ScCr3Fe3Sn2O12 in C222, No. 21 by ML-r2SCAN+U => bulk modulus 165 GPa
SrY3Al12Au36 in Cm, No. 8 by ML-r²SCAN => plasma frequency 3.8 eV
P2H12IrPbC12 in P-1, No. 2 by ML-r²SCAN => electron effective mass 1.8 electron masses
amorphous As22Ge13Se65 by ML-r²SCAN (remark: a learned potential made the glass) => static dielectric constant 9
CaPd(BO3)2(10-14) slab in R-3, No. 148, from the bulk band edges by ML-r2SCAN+U => ionization energy 7.2 eV
Sr2Li2PaCuSe6 in Pban, No. 50 by ML-HSE06 with spin-orbit coupling => predicted band gap 1.9 eV
Mg2Cu4Ni6Sn4PRh12 in Amm2, No. 38 by ML-r²SCAN => bulk modulus 192 GPa
Fd-3m MgCu2(100) on P-4m2 Ga2AsP(100) [zincblende (110)] by ML-r2SCAN+rVV10 with HSE06 band edges (remark: this method failed a lab check) => electron barrier 1.1 eV